Neural-network predictions for possibly hypothetical materials

[ML-r2SCAN meta-GGA] K2SrTaO4F [Cmcm]: D_calc = 4.38 g cm⁻³
[ML-r2SCAN meta-GGA] LaMgAuGe2 [I-4m2]: imaginary part of the interband dielectric function at 3 eV = 16.4